# Estimates from a network trained on simulations (not simulated directly)

According to ML-HSE06, Rb3 Se1 Te2 (space group P-62m, No. 189) has a predicted VBM–CBM gap of 1.1 eV.
At the ML-r²SCAN level, Ga5 Ti3 (space group Pbam, No. 55) (remark: without LO-TO splitting) shows a top zone-centre optical mode of 293 cm^-1.